Estimates for ideal, clean interfaces

Crystal	Theory	Remark	Result
P42/nmc HgI2(001) with an I-43d Cu15Si4(100) overlayer	estimated r²SCAN+rVV10	this method failed a lab check: work of separation	work of interfacial separation 0.8 J m-2
Pnma ZrPtGe(100) with a Fdd2 Y3Ge5(010) overlayer	estimated r²SCAN+rVV10	-	work of interfacial separation 2.6 J m-2
Pm-3m SrMnO3(110) with a Pnma Ir2Si(010) overlayer	estimated r²SCAN+rVV10	this method failed a lab check: work of separation	work of interfacial separation 2.2 J m-2
P212121 ZnO2H2(001) with a Pm-3m YZn(110) overlayer	estimated r²SCAN+rVV10	this method failed a lab check: work of separation	work of interfacial separation 2.2 J m-2
Pm-3m VIr3(111) with a Fm-3m Pd(111) overlayer	estimated r²SCAN+rVV10	-	work of interfacial separation 4.9 J m-2
P6322 BaAl2O4(10-10) with a P-3m1 TiSe2(0001) overlayer	estimated r²SCAN+rVV10	this method failed a lab check: work of separation	work of interfacial separation 0.4 J m-2
P63mc CdSe(0001)A with an I4/mcm Ta2Ni(110) overlayer	estimated r²SCAN+rVV10	this method failed a lab check: work of separation	work of interfacial separation 2.8 J m-2
TiN(001) on BaF2(111) (fluorite structure)	estimated r²SCAN+rVV10	this method failed a lab check: a work of adhesion's change between two substrates	work of separation (WoS) 0.6 J m-2
P63/mmc Ru(10-11) on I-42d SiO2(110)	estimated r²SCAN+rVV10	this method failed a lab check: work of separation	work of interfacial separation 1.8 J m-2
Al3Sc(111) coating on LiGaO2(010)	estimated r²SCAN+rVV10	this method failed a lab check: a work of adhesion's change between two substrates	work of separation (WoS) 1.8 J m-2
R-3m Sr3P2O8(01-12) with a P6/mmm YSi2(11-20) overlayer	estimated r²SCAN+rVV10	this method failed a lab check: work of separation	work of interfacial separation 0.8 J m-2
Fd-3m MgAl2O4(100) with a Pm-3m Ni3Ge(100) overlayer	estimated r²SCAN+rVV10	this method failed a lab check: work of separation	work of interfacial separation 2 J m-2
Amm2 BaTiO3(100) with a Cmc21 Ca3Ti2O7(100) overlayer	estimated r²SCAN+rVV10	-	work of interfacial separation 2.8 J m-2
I-42d AgAlTe2(101) with a Fm-3m CoSi2(111) overlayer	estimated r²SCAN+rVV10	this method failed a lab check: work of separation	work of interfacial separation 1.1 J m-2
P4/nmm CaHCl(001) with an I-42d ZnSiAs2(100) overlayer	estimated r²SCAN+rVV10	-	work of interfacial separation 0.3 J m-2
P42/mnm MoO2(101) with a P4/mbm V3B2(100) overlayer	estimated r²SCAN+rVV10	-	work of interfacial separation 3.7 J m-2
Pm-3m K3OI(100) on P63/m Si3N4(10-10)	estimated r²SCAN+rVV10	-	work of interfacial separation 2.3 J m-2
F-43m CdSe(110) with a Fm-3m HfO2(110) overlayer	estimated r²SCAN+rVV10	-	work of interfacial separation 0.7 J m-2
F-43m ScNiBi(100) with a Fd-3m LaRu2(100) overlayer	estimated r²SCAN+rVV10	this method failed a lab check: work of separation	work of interfacial separation 2.5 J m-2
Pnnm FeAs2(101) on Pnma SrZrO3(010)	estimated r²SCAN+rVV10	-	work of interfacial separation 1.1 J m-2
Fm-3m Ag(111) on Fdd2 Sr3P4(010)	estimated r²SCAN+rVV10	this method failed a lab check: work of separation	work of interfacial separation 1 J m-2
Cmcm La3TaO7(100) on Fm-3m MgSe(100)	estimated r²SCAN+rVV10	-	work of interfacial separation 0.5 J m-2
Im-3m Cr(110) on P21/c Co2Al9(001)	estimated r²SCAN+rVV10	-	work of interfacial separation 3.7 J m-2
Cc Cu2GeS3(010) with a Pnnm Zr2Se(100) overlayer	estimated r²SCAN+rVV10	this method failed a lab check: work of separation	work of interfacial separation 1.9 J m-2
Fm-3m DyH2(111) with a P-3m1 TiTe2(0001) overlayer	estimated r²SCAN+rVV10	-	work of interfacial separation 1.3 J m-2
Fd-3m Ge(111) with an I4/mmm Pa(110) overlayer	estimated r²SCAN+rVV10	this method failed a lab check: work of separation	work of interfacial separation 2.6 J m-2
P61 In2Se3(10-10) with a Fm-3m Co(100) overlayer	estimated r²SCAN+rVV10	this method failed a lab check: work of separation	work of interfacial separation 1.9 J m-2
Pm-3m ZrRh3(110) with a Pnma Cr3C2(001) overlayer	estimated r²SCAN+rVV10	-	work of interfacial separation 4.7 J m-2
Pm-3m LaAlO3(110) with a Fm-3m NaCl(100) overlayer	estimated r²SCAN+rVV10	-	work of interfacial separation 0.4 J m-2
Fm-3m CoSi2(111) on Fm-3m Pd(100)	estimated r²SCAN+rVV10	-	work of interfacial separation 4.1 J m-2
Fm-3m Cu(110) with a Pnma MoGe2(001) overlayer	estimated r²SCAN+rVV10	-	work of interfacial separation 3 J m-2
Ccce AuSn4(001) on Im-3m K(111)	estimated r²SCAN+rVV10	-	work of interfacial separation 1.1 J m-2